ML estimates for possibly hypothetical materials (not simulated directly)

We ran ML-r²SCAN with HSE06's shift on amorphous K54Ti43N3 oxide (remark: a learned potential made the glass; this method failed a lab check) and found that its predicted Tauc gap is 4.58 eV.

When NaFe$_{4}$GeO$_{7}$ (space group R$\bar{3}$, No. 148) is calculated with ML-r²SCAN+U and HSE06, the static dielectric constant is 14.8.

We ran ML-r2SCAN meta-GGA on a neutral sulfur vacancy (VS) in Ba$_{2}$Cu$_{2}$Mn$_{2}$S$_{5}$ (space group C2/m, No. 12) (under sulfur-rich conditions) and found that its formation energy is 3.18 eV.

When a neutral aluminum vacancy (VAl) in Rh$_{2}$GaAl$_{8}$ (space group C2/m, No. 12) (under aluminum-rich conditions) is calculated with ML-r2SCAN meta-GGA, the formation energy is 0.84 eV.

When SrO3 (space group Aea2) is calculated with ML-r²SCANh (remark: without LO-TO splitting), the highest zone-center phonon frequency is 947 cm-1.

We ran ML-r2SCAN meta-GGA on Sc$_{2}$SeOCl$_{2}$ (space group R3m, No. 160) and found that its electronic permittivity by r2SCAN is 4.71.

We ran ML-HSE06+SOC on the interface of Al$_{0.6875}$Ga$_{0.3125}$P$_{0.375}$Sb$_{0.625}$ with MgS, pseudomorphic on AlP(001) (remark: this method failed a lab check) and found that its hole barrier from the first layer into the second is 2.54 eV.

We ran ML-r2SCAN meta-GGA on SrMg$_{4}$Au$_{5}$ (space group P4/mmm, No. 123) and found that its bulk modulus is 73 GPa.

We ran ML-r2SCAN meta-GGA on La$_{6}$Si$_{6}$N$_{6}$O$_{17}$ (space group Cmc2$_{1}$, No. 36) and found that its mean electron effective mass is 8.5 m_e.

We ran ML-HSE06+SOC on the interface of In$_{0.1875}$Al$_{0.8125}$As with In$_{0.4375}$Al$_{0.5625}$As, pseudomorphic on Al$_{0.625}$Ga$_{0.375}$As(001) (remark: this method failed a lab check) and found that its hole barrier from the first layer into the second is -0.22 eV.

We ran ML-r2SCAN meta-GGA on YPt$_{2}$ on an In$_{2}$AsP(110) substrate and found that its interface energy is 0.29 J/m².

We ran an ML model of a dielectric-dependent hybrid+SOC on the interface of Y$_{0.5}$Bi$_{0.5}$GaO$_{3}$ with KTaO$_{3}$, pseudomorphic on LaGaO$_{3}$(001) (remark: this method failed a lab check) and found that its hole barrier from the first layer into the second is 1.05 eV.

We ran ML-r²SCAN+rVV10 with HSE06 band edges on a CoSi(110)/SrO(100) stack (remark: this method failed a lab check) and found that its electron barrier is 1.77 eV.

We ran ML-RPBE on HfPt$_{4}$Au$_{4}$ (110) (space group I4/mmm, No. 139) and found that its adsorption energy of H by RPBE is -0.13 eV.

When SrTaZn$_{3}$ (100) (space group Cmcm, No. 63) is calculated with ML-r²SCAN+rVV10, the surface energy is 1.25 J/m2.

When Pnnm FeAs2(101) on F-43m LiAlSi(110) is calculated with ML-r²SCAN+rVV10 with HSE06 band edges, the valence offset (film less substrate) is -0.44 eV.